compound; space group; system; method; remark; result
BiGdO2Te; I4mm; temperature: 300; ML-r2SCAN; -; lattice contribution to the thermal conductivity at 300 K (directional average, single isotope per element, r2SCAN + BTE) 2.30 W m-1 K-1
interface of AgTaO3 with LaAl0.25Sc0.75O3, coherently strained to (001)-oriented SrSnO3; -; -; an ML model of a dielectric-dependent hybrid+SOC; this method failed a lab check; VBM of AgTaO3 relative to LaAl0.25Sc0.75O3 0.64 eV
CuIn2WO4; P1; -; ML-r2SCAN; -; formation enthalpy -1.49 eV per atom
Si2CO6; Imma; (103) facet, from the bulk band edges; ML-HSE06; -; IP 9.36 eV
CsVI3O9; P1; -; ML-r2SCAN; -; K_0 26.5 GPa
crystalline Zr3Tl on amorphous ZrO2; -; -; ML-r2SCAN; "a learned potential made the glass; this method failed a lab check"; Φ_m,eff 3.60 eV
ScAg2Hg; I-4m2; -; ML-r2SCAN; -; bulk resistivity at room temperature 17.4 μΩ-cm
HfO(CO3); P-1; (1-21) surface, from the bulk band edges; ML-r2SCAN; -; IP 7.80 eV